Estimated by a model fitted to DFT

surrogate r2SCAN+rVV10 predicts that P4/mmm titanium aluminide (101) on R-3m PdCoO2(0001) has an interface separation energy of 6.2 J/m². surrogate r2SCAN+rVV10 gives P-6m2 niobium nitride (10-10) on I4/mmm NbPd3(112) an interface separation energy of 2.4 J/m². surrogate r2SCAN+rVV10 gives Pmn21 Cu2HgSiS4(110) on Pnnm ruthenium diantimonide (010) an interface separation energy of 0.7 J/m². surrogate r2SCAN+rVV10 gives I4/mcm Mo5Ge3(110) on Cmcm aluminum titanate (010) (remark: this method failed a lab check: work of separation) an interface separation energy of 1.3 J/m². surrogate r2SCAN+rVV10 predicts that Fd-3m NdPt2(111) on Fm-3m iridium(110) has an interface separation energy of 4.7 J/m². surrogate r2SCAN+rVV10 gives a film of cobalt aluminide (110) on quartz-type silica(0001) (remark: this method failed a lab check: a work of adhesion's change between two substrates) a work of interfacial separation per unit area of 0.2 J/m². surrogate r2SCAN+rVV10 predicts that Pnma platinum monogermanide (001) on P-6m2 tungsten carbide (11-20) has an interface separation energy of 3 J/m². surrogate r2SCAN+rVV10 gives Fm-3m cobalt(110) on P4/mmm Ba2Nb5O9(001) an interface separation energy of 2 J/m². surrogate r2SCAN+rVV10 predicts that P63/mmc Zr2InN(0001) on Fm-3m aluminum(110) has an interface separation energy of 3.4 J/m². surrogate r2SCAN+rVV10 gives Pbca hafnium oxide (010) on Fm-3m lead fluoride (111) an interface separation energy of 1.8 J/m². surrogate r2SCAN+rVV10 gives Pm-3n V3Sb(111) on P63/mmc osmium(0001) an interface separation energy of 5.4 J/m². surrogate r2SCAN+rVV10 predicts that Pm-3m TmIn3(110) on Pnnm copper diselenide (101) has an interface separation energy of 1.8 J/m². surrogate r2SCAN+rVV10 predicts that Pm-3n trivanadium silicide (100) on Fm-3m rubidium sulfide (110) (remark: this method failed a lab check: work of separation) has an interface separation energy of 1 J/m². surrogate r2SCAN+rVV10 predicts that Pm-3n niobium-tin(100) on P63/mcm pentatitanium trisilicide (10-10) has an interface separation energy of 3.9 J/m². surrogate r2SCAN+rVV10 predicts that P6222 NbSi2(10-11) on P-6m2 NbN(10-11) has an interface separation energy of 3.5 J/m². surrogate r2SCAN+rVV10 gives Pnma zirconium monogermanide (110) on P4/nmm tin monoxide (001) (remark: this method failed a lab check: work of separation) an interface separation energy of 0.8 J/m². surrogate r2SCAN+rVV10 gives Pbcn dimolybdenum carbide (010) on Pm-3n tungsten(110) an interface separation energy of 5.6 J/m². surrogate r2SCAN+rVV10 gives Im-3m Fe(100) on Fm-3m Co2MnSi(211) an interface separation energy of 4.3 J/m². surrogate r2SCAN+rVV10 predicts that Pm-3n Mo3Ga(110) on P-31m Ta2N(10-10) has an interface separation energy of 5.1 J/m². surrogate r2SCAN+rVV10 gives R-3m HgIn(10-14) on P4/nmm BaZrN2(001) (remark: this method failed a lab check: work of separation) an interface separation energy of 0.9 J/m². surrogate r2SCAN+rVV10 gives P21/c Pt5Se4(001) on Cmcm LaRh(010) an interface separation energy of 2 J/m². surrogate r2SCAN+rVV10 gives P6/mmm yttrium diboride (10-11) on Fm-3m iridium(111) an interface separation energy of 4.1 J/m². surrogate r2SCAN+rVV10 gives Pm-3m HoTl(110) on Cmcm dysprosium chloride (001) (remark: this method failed a lab check: work of separation) an interface separation energy of 1 J/m².